# A fitted model's guesses for real and hypothetical materials

[ML-r2SCAN meta-GGA] triclinic NbMo6S8 (110) (P1): work function = 5.09 eV
[ML-r2SCAN meta-GGA] trigonal LiCdFeF6 (P-31c): hole mass = 5.3 m_e
[ML-r2SCAN meta-GGA] tetragonal CaY2Rh3 (P4/mmm): shear modulus = 38.9 GPa
[ML-HSE06 hybrid DFT] monoclinic La2MgZrS6 (P21/c): electronic permittivity = 6.66
[ML-DD-RSH-CAM] tetragonal strontium dinitrate (Sr(NO3)2) (I-42m), O vacancy (VO) (remark: further charges may be stable): transition level above valence band (+1/0) = 3.34 eV
[ML-r2SCAN meta-GGA] amorphous W52Ir40Zr8 (remark: a learned potential made the glass; the modulus is about 15% above a fully relaxed glass's): Young's modulus = 203 GPa
[ML-HSE06 hybrid DFT] PbMnIrO6 (P-31c): estimated band gap = 0.61 eV
[an ML model of a learned potential] melt-quenched amorphous germanium-arsenic-selenium-sulfur (25 at.% Ge, 15 at.% As, 27 at.% Se and 33 at.% S): density = 3.44 g/cm³
[ML-r2SCAN with HSE06 band edges] orthorhombic MgZnS2 (Pmc21), interstitial H atom (H_i), under the most favorable growth conditions for the defect (remark: further charges may be stable): formation energy with Fermi level in mid gap = 1.85 eV
[ML-HSE06 hybrid DFT] glassy (SiO2)0.862(TiO2)0.113(Y2O3)0.026 (remark: a learned potential made the glass): estimated gap with tail states = 5.08 eV
[ML-GW (G0W0@HSE06)] monoclinic Ga4SnS7 (Pc): estimated band gap = 4.07 eV
[ML-r2SCAN+rVV10 with HSE06 band edges] spinel ZnRh2O4(110)/cubic MgAl2O4(110) junction: valence offset (film less substrate) = 1.92 eV